Surrogate-model predictions

ML-estimated HSE06 predicts that the nearest-neighbour configuration of substitutional Si on the C site and a vacant Si site in 4H-SiC in P63mc (remark: shallow levels aren't counted) has a E_C − ε(0/-1) of 1.66 eV.
ML-predicted HSE06 predicts that Mg substituting for Hf next to a Se atom occupying an O site in m-HfO2 (remark: shallow levels aren't counted) has a distance of the +6/+4 level below the conduction band of 5.2 eV.
surrogate HSE06 gives the Mg_Al-Sc_Al complex in theta-Al2O3 in C2/m (remark: shallow levels aren't counted) a transition level above valence band (0/-1) of 0.73 eV.